TiAu$_{4}$Sn$_{2}$Al [R-3m, rhombohedral] by ML-r²SCAN → absorption cross section per unit volume of a small sphere in water from 700 to 1350 nm 3.30 μm²/μm³
As$_{3}$Ru$_{2}$Cu$_{2}$Ge$_{4}$ [Immm, orthorhombic] by ML-r²SCAN → absorption cross section per unit volume of a small sphere in water from 700 to 1350 nm 4.02 μm²/μm³
Mg5Mn5Sn2 [C2/m] by ML-r²SCAN → absorption cross section per unit volume of a small sphere in water from 700 to 1350 nm 4.44 μm²/μm³
Y9Hf4Zn32Cu12Pd8 [C222] by ML-r²SCAN → absorption cross section per unit volume of a small sphere in water from 700 to 1350 nm 4.21 μm²/μm³
Y10Bi4O3 [I4/mmm] by ML-r2SCAN+rVV10 → absorption cross section per unit volume of a small sphere in water from 700 to 1350 nm 10.2 μm²/μm³
Ti$_{5}$Sc$_{2}$Ga [I4/mmm, tetragonal] by ML-r²SCAN → absorption cross section per unit volume of a small sphere in water from 700 to 1350 nm 4.70 μm²/μm³
ordered Ti$_{2.5}$Zr$_{0.5}$Sn [I4/mmm, tetragonal] by ML-r²SCAN → absorption cross section per unit volume of a small sphere in water from 700 to 1350 nm 5.01 μm²/μm³
La$_{2}$Zn$_{2}$Pt$_{3}$Au$_{3}$ [P-4m2, tetragonal] by ML-r²SCAN → absorption cross section per unit volume of a small sphere in water from 700 to 1350 nm 5.73 μm²/μm³
V4CuAuC2 [P-6m2] by ML-r²SCAN → absorption cross section per unit volume of a small sphere in water from 700 to 1350 nm 4.11 μm²/μm³
YRh2In [Fm-3m] by ML-r²SCAN → absorption cross section per unit volume of a small sphere in water from 700 to 1350 nm 5.37 μm²/μm³
ZrPt9Zn2 [P4/mmm] by ML-r²SCAN → absorption cross section per unit volume of a small sphere in water from 700 to 1350 nm 4.48 μm²/μm³
V$_{4}$NbC$_{5}$ [I4/mmm, tetragonal] by ML-r²SCAN → absorption cross section per unit volume of a small sphere in water from 700 to 1350 nm 6.68 μm²/μm³
VMn$_{2}$Ga$_{5}$ [I4/mmm, tetragonal] by ML-r²SCAN → absorption cross section per unit volume of a small sphere in water from 700 to 1350 nm 4.02 μm²/μm³
CaTiBi [P4/nmm, tetragonal] by ML-r2SCAN+rVV10 → absorption cross section per unit volume of a small sphere in water from 700 to 1350 nm 4.64 μm²/μm³
LaCo$_{3}$Ir$_{5}$C$_{3}$ [P-6, hexagonal] by ML-r²SCAN → absorption cross section per unit volume of a small sphere in water from 700 to 1350 nm 3.89 μm²/μm³
Sc$_{6}$Sb$_{3}$Ga$_{2}$O [C2/m, monoclinic] by ML-r²SCAN → absorption cross section per unit volume of a small sphere in water from 700 to 1350 nm 5.99 μm²/μm³